compound	space group	system	method	remark	result
a-Si₀.₇Ti₀.₃O₂	-	-	ML-DFT (r2SCAN)	a learned potential made the glass	dielectric constant κ (static) 6.12
PdF2-type MgF₂ (110) surface	-	from the bulk band edges	ML-DFT (r2SCAN)	-	E_vac − E_VBM 9.10 eV
Si(100) covered by Ta₂Co	-	-	ML-DFT (r2SCAN)	-	interfacial energy 0.26 J/m^2
orthorhombic CrSBr(001)/cubic SrTiO₃(110) heterointerface	-	-	ML-r2SCAN+rVV10 with HSE06 band edges	-	valence band lineup (film measured from the substrate) 0.02 eV
Li₂Ra₂(SO₄)₃	P2₁3, no. 198	-	ML-hybrid DFT (HSE06)	-	predicted bandgap 7.33 eV
HfO2	P21/c	C on O's site	ML-hybrid DFT (HSE06)	further charges may be stable	acceptor ionization energy (0/−) 3.18 eV
MoPtGeSi	P2₁/m, no. 11	-	ML-DFT (r2SCAN)	-	B0 195 GPa
a-Ta₀.₅₉Hf₀.₃₅Ba₀.₀₆O₂.₂₃₅	-	-	ML-r2SCAN with HSE06's shift	a learned potential made the glass; this method failed a lab check	predicted optical gap E_opt from Tauc extrapolation 4.82 eV
Cs₃Ti₃Mn₂I₆Cl₈	R3c, no. 161	-	ML-r2SCAN+U+rVV10	-	conduction-band effective mass 14.5 m_e
AlF₃(011̄2) with a Zr(0001) overlayer	-	-	ML-r2SCAN+rVV10	this method failed a lab check	interfacial cleavage energy 1.28 J/m^2
Ga(010) on AlF3(11−20) (rhombohedral trifluoride structure)	-	-	ML-r2SCAN+rVV10	this method failed a lab check	interfacial cleavage energy 0.25 J/m^2
YHfNbO₆	P2/c, no. 13	-	ML-DFT (r2SCAN)	-	modulus of elasticity in shear 77 GPa
Mg₂B₃C₃	P6₃/mcm, no. 193	-	ML-DFT (r2SCAN)	-	B0 169 GPa
amorphous La45Mo42W13 oxide	-	-	ML-r2SCAN with HSE06's shift	a learned potential made the glass; this method failed a lab check	predicted optical gap E_opt from Tauc extrapolation 4.28 eV
YFeS₂ (010) surface	P2₁/m, no. 11	-	ML-DFT (r2SCAN)	-	surface energy 0.65 J/m^2
K₃CoO₃	C2/m, no. 12	-	ML-r2SCAN+U	-	E_form -1.47 eV per atom
a-TaBiMgOxNy (Ta:Bi:Mg = 52:26:22, O:N = 58:42)	-	-	ML-DFT (r2SCAN)	a learned potential made the glass	dielectric constant κ (static) 24.3
amorphous Sn56Zn35In9 oxide	-	-	ML-r2SCAN+rVV10	a learned potential made the glass	energy of formation ΔEf -1.71 eV per atom
RuO₂(110)–ML WSi₂N₄ interface	-	-	ML-r2SCAN+rVV10 with HSE06 band edges	this method failed a lab check	Schottky barrier height for electrons 2.06 eV
Sr₂ZnMoO₆ (100) surface	Fm3̄m, no. 225	from the bulk band edges	ML-hybrid DFT (HSE06)	-	E_vac − E_VBM 5.51 eV
monolayer MoSe2 on ZrSiS	-	-	ML-r2SCAN+rVV10 with HSE06 band edges	this method failed a lab check	Schottky barrier height for electrons 1.06 eV
amorphous Ti0.7Si0.3O2 on Si	-	-	ML-r2SCAN with hybrid band edges	a learned potential made the glass; this method failed a lab check	electron barrier height 0.53 eV
LiCdVO₄ (010) surface	Cmcm, no. 63	-	ML-DFT (r2SCAN)	-	surface energy 0.67 J/m^2
K₀.₅Ag₀.₅TaO₃/LaScO₃ heterojunction, coherently strained to (001)-oriented SrTiO₃	-	-	an ML model of a dielectric-dependent hybrid + spin-orbit coupling	this method failed a lab check	conduction band lineup (second layer measured from the first layer) 2.53 eV
HfN(001) with a Ga(010) overlayer	-	-	ML-r2SCAN+rVV10	this method failed a lab check	interfacial cleavage energy 2.11 J/m^2
Ca2RhIrZn	Imm2	-	ML-DFT (r2SCAN)	-	plasma frequency 4.11 eV
RhCu (101̄1) surface	R3̄m, no. 166	-	ML-DFT (r2SCAN)	-	surface energy 2.15 J/m^2
Cr₃Pd₁₂Zn	P4/mmm, no. 123	-	ML-DFT-PBEsol	-	resistivity ρ at 300 K 53 μΩ cm
C5H4MgN2O5	P21	-	ML-DFT (r2SCAN)	-	ε∞ (r2SCAN) 2.63
YTaGa₂CO₉	C2/m, no. 12	-	ML-DFT (r2SCAN)	-	static dielectric constant κ 16.7
Ti(112̄0)–ML MoSSe (Se side down) interface	-	-	ML-r2SCAN+rVV10	-	unrelaxed W_sep 3.10 J/m^2
orthorhombic ZrGeTe₄(010) with a C49 ZrSi₂(001) overlayer	-	-	ML-r2SCAN+rVV10 with HSE06 band edges	this method failed a lab check	Schottky barrier height for electrons 0.36 eV